- GeP (germanium phosphide) [I4mm]: ML-r2SCAN bulk resistivity at room temperature 6.3 μΩ·cm
- La3Ho3NbGa2 [R3m]: ML-r2SCAN formation enthalpy -0.24 eV/atom